Machine-learning estimates, not calculations

surrogate HSE06 predicts that a complex of substitutional sodium on the silicon sublattice and an extra, interstitial hydrogen atom in beta-Si3N4 (P63/m) has a stabilization energy of the pair in Na_Si(0) + H_i(+1) → Na_Si–H_i(+1) of 1.37 eV.

ML-estimated HSE06 gives N on O's site next to a vacancy of Hf in HfZrO4 (Pc) (an ordered alloy) a binding energy (positive if they attract) (N_O(0) + v_Hf(-1) → N_O–v_Hf(-1)) of 3.63 eV.

ML-predicted HSE06 predicts that Cl on the O site beside Be in place of one In atom in bixbyite In2O3 (remark: shallow levels aren't counted) has a transition level above valence band (+2/+1) of 0.51 eV.

estimated HSE06 predicts that the Mg_Ti-Zn_Ti pair in anatase TiO2 (I41/amd) has a binding energy for E_F pinned at the host's own trapped hole's level of 0.54 eV.

estimated HSE06 predicts that the O interstitial paired with Zn at a site normally held by Ga at nearest-neighbour distance in beta-Ga2O3 (C2/m) (remark: shallow levels aren't counted) has a +2/+1 charge-state transition energy above the VBM of 0.46 eV.

estimated HSE06 predicts that a complex of an As_O substitution and zinc replacing a silicon atom in alpha-quartz SiO2 (P3221) has an energy lowering upon pairing, As_O(0) + Zn_Si(-1) → As_O–Zn_Si(-1) of 3.55 eV.

ML-estimated r2SCAN predicts that migration of interstitial Cr in HfO2 (Pca21) (polar orthorhombic, charge +2) has a migration barrier of 2.78 eV.

ML-estimated r2SCAN gives the Al interstitial carrying total charge +3 in InP (zinc-blende) a migration energy of 1.47 eV.

ML-HSE06 predicts that the Hf_Ga-Be_i complex in wurtzite GaN (remark: shallow levels aren't counted) has a (+3/+1) level measured from the valence band maximum of 2.84 eV.

surrogate HSE06 gives the As vacancy beside Ti replacing a Ga atom in zinc-blende GaAs a binding energy for Ti_Ga(+1) + v_As(+1) → Ti_Ga–v_As(+2) of 0.14 eV.

ML-estimated r2SCAN predicts that diffusing Ta interstitials with charge +2 in WS2 (bulk 2H) has an energy barrier for diffusion (excluding formation) of 1.69 eV.

estimated r2SCAN predicts that the +3 state of Mo(i) in Ge (Fd-3m) (diamond-cubic) has a rate-limiting migration barrier of 1.35 eV.

ML-HSE06 gives the Si_Zr-Ni_i pair in monoclinic ZrO2 a binding energy (positive if they attract) (Fermi level at the conduction band's bottom) of 1.02 eV.

ML-predicted HSE06 predicts that a nearest-neighbor pair of a gallium atom occupying a zinc site and cadmium in place of one indium atom in InGaZnO4 (P2/m) (an ordered alloy) (remark: shallow levels aren't counted) has a ε(+1/0) − E_V of 0.27 eV.

surrogate HSE06 predicts that Lu_B with a neighbouring V_B carrying total charge -3 in BN (F-43m) (zinc-blende) has a rate-limiting migration barrier of 3.78 eV.

ML-predicted HSE06 gives one Cl atom in an interstitial position and one Na atom in an interstitial position side by side in diamond cubic Si a binding energy (positive if they attract) (between neutral defects) of 0.6 eV.

surrogate HSE06 gives S on O's site next to interstitial H in hexagonal La2O3 a binding energy (positive if they attract) (S_O(+2) + H_i(+1) → S_O–H_i(+3)) of 0.08 eV.

ML-HSE06 predicts that the Be_i-Mn_i pair in alpha-Al2O3 (R-3c) has a binding energy (positive if they attract) (Be_i(0) + Mn_i(0) → Be_i–Mn_i(0)) of 1.01 eV.

estimated HSE06 gives a F atom at an interstitial site beside a Cl_C substitution in 3C-SiC (F-43m) a binding energy (positive if they attract) (Cl_C(+1) + F_i(-1) → Cl_C–F_i(0)) of 1.3 eV.

ML-predicted r2SCAN gives B_i, q = +1 in GeO2 (α-quartz) a migration barrier of 1.62 eV.

estimated HSE06 gives substitutional Si on the La site adjacent to the Ca_La substitutional defect in rhombohedral LaAlO3 (remark: shallow levels aren't counted) a +3/+2 thermodynamic level (from VBM) of 0.01 eV.

ML-predicted HSE06 gives Hf migration by the vacancy mechanism in ZnS (F-43m) (zinc-blende, on Zn's site, paired with a vacancy of Zn, charge 0) a migration barrier of 1.69 eV.

surrogate HSE06 predicts that the La_Si-Sr_Si complex in HfSiO4 (I41/amd) has a fixed-charge binding energy for La_Si(-1) + Sr_Si(0) → La_Si–Sr_Si(-1) of 0.93 eV.

ML-r2SCAN predicts that phosphorus migration by the vacancy mechanism in TaN (P-6m2) (WC-type, on Ta's site, paired with a vacancy of Ta) has a migration energy of 3.78 eV.

ML-HSE06 gives a complex of the Br-on-Te substitution and a single Fe atom replacing Cd at nearest-neighbour separation in zinc-blende CdTe a charge-neutral pair binding energy of 0.21 eV.

ML-DFT-HSE06 gives Cl on Se's site next to interstitial vanadium (V, which isn't a vacancy) in 2H-WSe2 (P63/mmc) (remark: shallow levels aren't counted) a transition level ε(1+/0) measured from the VBM of 0.96 eV.

ML-predicted HSE06 gives a complex of substitutional Ca on the Zn sublattice and Sn substituting for Zn in wurtzite ZnO (P63mc) a binding energy of the pair in charge state +2 of 0.08 eV.

ML-r2SCAN gives Ti(i)(+4) in zinc-blende ZnTe a migration enthalpy of 1.53 eV.

surrogate HSE06 predicts that Cl on S's site next to F on S's site in 2H-MoS2 has a neutral complex dissociation energy of 0.49 eV.

surrogate HSE06 gives S occupying one O site with a vacant O site as its nearest neighbour in cubic Sc2O3 (Ia-3) (remark: shallow levels aren't counted) a transition level above valence band (-1/-2) of 5.64 eV.

estimated HSE06 gives the complex formed by a substitutional vanadium impurity at the Si site and a substitutional P impurity at the Si site in zinc-blende GeSi (F4̄3m, cubic) (an ordered alloy) (remark: shallow levels aren't counted) a transition level above valence band (+1/0) of 0.33 eV.

estimated HSE06 predicts that the S-on-Sb substitution and Cl at a site normally held by Sb side by side in zinc-blende GaSb has a fixed-charge binding energy (q = +3) of -0.11 eV.